Rough figures, taken from calculations and perturbed at random

[approximate HSE] ferroelectric orthorhombic hafnium oxide, interstitial O neighboring interstitial O (O_{i}–O_{i}): ε(0/−2) − Ev = 1.72 eV